Crystal, Symmetry, System, Method, Remark, Result
CuZn31O32, Pm-3m, -, ML-r²SCAN, -, hole effective mass mh* 3.4 m0
NiTe3MoO14, P2, -, ML-r²SCAN, -, formation energy from the elements -1.14 eV/atom
K3BAs2, C2/c, arsenic-site selenium (Se_As), ML-r2SCAN+rVV10 with HSE06 band edges, further charges may be stable, acceptor ionization energy (0/1-) 1.93 eV
ruthenium diboride on an InGaAs2 (001) substrate, -, -, ML-r²SCAN, -, specific interfacial energy 1.54 J/m²
B5AsN4, P1, (01-1) facet, "ML-BEEF-vdW, on RPBE's structures", -, adsorption energy ΔE_O calculated with the BEEF-vdW functional -0.22 eV
La3In on a gallium nitride (10-10) substrate, -, -, ML-r²SCAN, -, specific interfacial energy -0.70 J/m²
glassy (ZrO2)0.851(Bi2O3)0.149, -, -, ML-r2SCAN+rVV10, a learned potential made the glass, material density 6.40 g/cm^3
antifluorite potassium telluride (110) on trigonal hafnium disulfide (0001), -, -, ML-r2SCAN+rVV10, this method failed a lab check, W_sep 0.28 J/m²
AuCu3 on a gallium arsenide (100) substrate, -, -, ML-r2SCAN with HSE06 band edges, this method failed a lab check, ΦBn 0.72 eV
Mg2AlCuPd2, P1, -, ML-r²SCAN, -, predicted bandgap 0.00 eV
Ba2Sn, Pnma, tin-site nitrogen (N_Sn), ML-HSE, further charges may be stable, (1+/0) thermodynamic transition level above the valence band edge 0.22 eV
KAl2Br7, P21/c, -, ML-HSE, -, optical dielectric constant 2.82